Estimates, from a fitted model

# ML-estimated band-gap energy [electron-volts]; ML-estimated bulk modulus [GPa]; ML-estimated melting point [K]
KBi0.01As0.99O2 = 3.78 25.0 831
PrFe0.2Sc0.8O3 = 2.90 171 2192
Zn0.76Mn0.24S = 3.45 72 1635
Mg0.87Be0.13Se = 4.20 59 1543
CeBCl3 = 2.93 33.7 1023
Zn2Te0.96W0.04MoO7 = 4.07 46.1 1133
Ba4GaAgSe6 = 2.31 42.4 1454
Ag0.928Na1.37K0.7YCl6 = 4.64 22.2 738
YGeHO4 (space group #14) = 5.41 120 1456
Zn0.95Fe0.05Te = 2.15 48.9 1389
VH6NO4 (space group #122) = 3.74 24.6 537
Y4SnS4O4 = 2.34 101 1802
Rb5Mg2ScTi2O10 = 4.10 76 1542
Mg0.2489Sr0.7467S = 3.97 57 2095
AsTeI = 1.28 21.7 621
SrSnAg2S4 = 1.59 40.4 1168
NiTa1.84V0.16O5.85N0.1 = 3.19 216 1911
SrGd2MgS5 = 2.73 68 1762
RuCo0.9Ni0.1O3 = 0.56 215 1468
Rb2CdGe3S8 = 3.03 22.3 954
LiAg0.04Au0.96S = 2.20 43.0 1035
KZn2BCl2S3 = 4.94 20.2 850
Na0.25Li0.75RhO2 = 1.82 130 1566
Ge0.01P0.99 = 0.81 23.7 869
ZrTiS3 = 0.55 69 1738
Au0.8Pd0.2In5Te8 = 0.63 29.1 1002
LiBr0.96Cl0.04 = 7.36 26.8 806
Al3Pb10Cl3O13 = 3.25 31.2 1145
AgBiP1.7Mn0.3S6 = 1.52 34.5 967
NaCa3IrO6 = 0.65 108 1684
Ba0.7Hg0.3S = 2.52 45.0 1481
Fe0.4Ga0.6Sb = 0.28 72 900